Properties predicted by machine learning for materials that may not exist

We ran ML-r²SCAN+rVV10 on cubic Ba9Rh2 (space group Im-3) and found that its net moment is 0.02 μB per atom.
When monoclinic Ca2LaTaO6 (space group Pc) is calculated with ML-r²SCAN+rVV10, the net moment is 0.00 μB per atom.
When monoclinic Nd2TiVO6 (space group C2/m) is calculated with ML-r2SCAN meta-GGA (remark: 4f moments left out), the net moment is 0.00 μB per atom.
When orthorhombic AlSiCN (space group Pmc21) is calculated with ML-r2SCAN meta-GGA, the net moment is 0.00 μB per atom.
When Ba4MnFe3O8 (space group Pnnm) is calculated with ML-r²SCAN+U, the net moment is 0.00 μB per atom.
When ScSbO4 (space group I41/a) is calculated with ML-HSE06 hybrid DFT, the net moment is 0.00 μB per atom.
We ran ML-r2SCAN meta-GGA on orthorhombic ZnCoO4 (space group Cmm2) and found that its net moment is 0.00 μB per atom.
When tetragonal BaLiLa2O2 (space group P4/nmm) is calculated with ML-r2SCAN meta-GGA, the net moment is 0.00 μB per atom.